Estimated by a model fitted to DFT

- Pm-3m RuAl(100) on P4/mmm CuAu(110): ML-r²SCAN+rVV10 interfacial work of separation 3.64 J/m²
- P-6m2 TaN(10-10) on F-43m ScAuSn(100): ML-r²SCAN+rVV10 (remark: this method failed a lab check: work of separation) interfacial work of separation 1.41 J/m²
- D03 LaMg3(110) on a body-centered cubic Nb(110) substrate: ML-r²SCAN+rVV10 interfacial work of separation 2.55 J/m²
- Fm-3m BaS(100) on Pm-3m Na3OCl(100): ML-r²SCAN+rVV10 interfacial work of separation 1.21 J/m²
- Cu3Au-type VIr3(111) on a H-phase Ti2AlN(0001) substrate: ML-r²SCAN+rVV10 interfacial work of separation 5.99 J/m²
- hexagonal Hf(10-10) on a hexagonal CuAlO2(11-20) substrate: ML-r²SCAN+rVV10 (remark: this method failed a lab check: work of separation) interfacial work of separation 2.8 J/m²
- Pm-3m TmIn3(100) on P213 PtAl(100): ML-r²SCAN+rVV10 interfacial work of separation 2.37 J/m²
- cubic antiperovskite Ca3PN(110) on a tetragonal CuAlS2(101) substrate: ML-r²SCAN+rVV10 interfacial work of separation 0.95 J/m²
- tetragonal RbAlF4(001) on a rhombohedral Ba2NF(10-14) substrate: ML-r²SCAN+rVV10 interfacial work of separation 0.22 J/m²
- Pm-3m LaSn3(111) on P63/mmc WS2(0001): ML-r²SCAN+rVV10 (remark: this method failed a lab check: work of separation) interfacial work of separation 0.48 J/m²
- cubic CeO2(110) on a tetragonal Sr2TiO4(001) substrate: ML-r²SCAN+rVV10 interfacial work of separation 0.84 J/m²
- orthorhombic In4Te3(010) on a monoclinic SrAl4O7(001) substrate: ML-r²SCAN+rVV10 interfacial work of separation 0.57 J/m²
- cubic Ir(110) on an orthorhombic Y4C5(010) substrate: ML-r²SCAN+rVV10 interfacial work of separation 5.13 J/m²
- Fd-3m TiW(111) [bcc (111)] on Pnma LaInO3(110): ML-r²SCAN+rVV10 (remark: this method failed a lab check: work of separation) interfacial work of separation 3.43 J/m²
- monoclinic Cu2GeSe3(010) on a cubic ZnSe(110) substrate: ML-r²SCAN+rVV10 interfacial work of separation 1.08 J/m²
- cubic YMg(100) on a monoclinic Cu2SiS3(010) substrate: ML-r²SCAN+rVV10 (remark: this method failed a lab check: work of separation) interfacial work of separation 2.88 J/m²
- cubic BaSnO3(100) on a tetragonal InPS4(100) substrate: ML-r²SCAN+rVV10 interfacial work of separation 0.31 J/m²
- simple cubic Po(100) on a trigonal PtSe2(0001) substrate: ML-r²SCAN+rVV10 interfacial work of separation 0.51 J/m²
- tetragonal MnGa(001) on a cubic TaN(100) substrate: ML-r²SCAN+rVV10 interfacial work of separation 2.98 J/m²
- CsCl-type TiRe(100) on a bct In(101) substrate: ML-r²SCAN+rVV10 interfacial work of separation 3.43 J/m²
- interface between W(110) and LaScO3(010) (orthorhombic perovskite type): ML-r²SCAN+rVV10 (remark: this method failed a lab check: a work of adhesion's change between two substrates) interfacial work of separation 1.67 J/m²
- antifluorite Ir2P(100) on a tetragonal AlGaAs2(001) [zincblende (100)] substrate: ML-r²SCAN+rVV10 (remark: this method failed a lab check: work of separation) interfacial work of separation 3.11 J/m²
- interface between Bi(0001) and YF3(010) (β-YF3 type): ML-r²SCAN+rVV10 (remark: this method failed a lab check: a work of adhesion's change between two substrates) interfacial work of separation 0.21 J/m²
- A15 W(100) on a hexagonal Ti(10-11) substrate: ML-r²SCAN+rVV10 interfacial work of separation 5.48 J/m²